La2NbSi2 (space group P4/mbm) by ML-r2SCAN => elastic constant (C44) 65.5 GPa
Mn4Ga (space group I4/m) by ML-r2SCAN => elastic constant (C44) 86.7 GPa